{"compound": "Sc2(CN2)3", "space_group": "#167", "method": "ML-DFT (r2SCAN)", "hole Fröhlich coupling constant": 3.7}
{"compound": "LaVO4", "space_group": "#141", "method": "ML-DFT (r2SCAN)", "hole Fröhlich coupling constant": 5.6}
{"compound": "ZrPbO4", "space_group": "#119", "method": "ML-DFT (r2SCAN)", "hole Fröhlich coupling constant": 3.9}
{"compound": "LiAl2GaTe4", "space_group": "#121", "method": "ML-r2SCAN+rVV10 and r2SCAN", "hole Fröhlich coupling constant": 0.60}